Surrogate-model predictions

formula  functional  remark  result
Zr₂Se (100)/Ru (0001)  estimated r²SCAN+rVV10  -  work of interfacial separation 2.92 J/m²
Cs (100)/PrHg (100)  estimated r²SCAN+rVV10  -  work of interfacial separation 0.69 J/m²
hexagonal Co (101̄1)/ZrTe (112̄0)  estimated r²SCAN+rVV10  -  work of interfacial separation 2.52 J/m²
P42/mnm MoO2(100) on P213 PdGa(110)  estimated r²SCAN+rVV10  -  work of interfacial separation 1.15 J/m²
P6/mmm LaZn5(10-10) on Pm-3m VTc(110)  estimated r²SCAN+rVV10  -  work of interfacial separation 3.42 J/m²
SrGa₄ (101)/Bi₂O₂Se (101)  estimated r²SCAN+rVV10  this method failed a lab check: work of separation  work of interfacial separation 1.02 J/m²
Al (100)/Y₅Ge₃ (101̄0)  estimated r²SCAN+rVV10  -  work of interfacial separation 2.23 J/m²
Pd₃Sn (111)/Ba₃MgNb₂O₉ (0001)  estimated r²SCAN+rVV10  this method failed a lab check: work of separation  work of interfacial separation 1.15 J/m²
Al(111) on CaCO3(10−14) (calcite structure)  estimated r²SCAN+rVV10  this method failed a lab check: a work of adhesion's change between two substrates  work of separation (WoS) 0.58 J/m²
In (110)/Ag₂GeO₃ (010)  estimated r²SCAN+rVV10  this method failed a lab check: work of separation  work of interfacial separation 1.77 J/m²
ZnSe (110)/La₂TiO₅ (001)  estimated r²SCAN+rVV10  -  work of interfacial separation 1.16 J/m²
Ta₂B (101)/BiNbO₄ (010)  estimated r²SCAN+rVV10  this method failed a lab check: work of separation  work of interfacial separation 2.63 J/m²
Ti₉Se₂ (010)/SrGa₄ (103)  estimated r²SCAN+rVV10  -  work of interfacial separation 1.55 J/m²
Ta₅B₆ (010)/Li₂PdO₂ (011)  estimated r²SCAN+rVV10  this method failed a lab check: work of separation  work of interfacial separation 1.21 J/m²
Ta₂B (101)/hexagonal NbN (101̄1)  estimated r²SCAN+rVV10  -  work of interfacial separation 5.24 J/m²
β-Co (110)/CuAlSe₂ (101)  estimated r²SCAN+rVV10  this method failed a lab check: work of separation  work of interfacial separation 1.75 J/m²